tetragonal Li2CaGeO4 (space group I-42m) / ML-r²SCAN+rVV10 shifted to the HSE06 gap / refractive index at a wavelength of 589 nm: 1.8
monoclinic K8ZrW6O24 (space group C2/m) / ML-r²SCAN shifted to the HSE06 gap / refractive index at a wavelength of 589 nm: 1.8
triclinic HgNiF3 (space group P-1) / ML-r²SCAN+rVV10 shifted to the HSE06 gap / refractive index at a wavelength of 589 nm: 2.1
tetragonal CaIn2Te4 (space group P4/nbm) / ML-r²SCAN+rVV10 shifted to the HSE06 gap / refractive index at a wavelength of 589 nm: 3.7
cubic Cs4P6N12S (space group I-43m) / ML-r²SCAN shifted to the HSE06 gap / refractive index at a wavelength of 589 nm: 1.9
monoclinic Zn3AsCl3 (space group Pm) / ML-r²SCAN+rVV10 shifted to the HSE06 gap / refractive index at a wavelength of 589 nm: 2.2
orthorhombic La3UNiN7 (space group Pbam) / ML-r²SCAN shifted to the HSE06 gap / refractive index at a wavelength of 589 nm: 3.6
Cu2CrSiS4 (space group I-42m) / ML-r²SCAN shifted to the HSE06 gap / refractive index at a wavelength of 589 nm: 2.9